Neither calculated nor measured, every value below is a machine-learned model's estimate of what the named method would find. Some random noise has been added.

In ML-r2SCAN, the film-substrate work of separation (including relaxation, with the impurity remaining on the surface where it is more stable) associated with the Ce(111)/Sr-terminated SrHfO3(101) interface with hydrogen impurities at 3.8e14 cm⁻² (remark: not checked against measurements) is 1.4 J/m^2.
The short answer is that the ML-HSE06 incremental interstitial binding energy for the defect in silicon (Si) made by adding a single molybdenum interstitial to a dopant-vacancy complex of composition Be2V (remark: all defects neutral) is about 1.93 eV.
With the ML-r2SCAN functional, the best-site segregation energy for one sulfur atom in place of a host Si atom at the interface that SiGe(001) forms with VGe2 (CrSi2 type) (remark: an idealized interface) works out to -2.3 eV.
Based on ML-r2SCAN, the relaxed separation work (lower of the values for leaving the impurity on the film or on the substrate) for the NiAl(110)/Al-terminated Ti2AlC(0001) interface with 9.0 atoms of carbon per square nanometre (remark: not checked against measurements) is estimated at about 1.8 J/m^2.
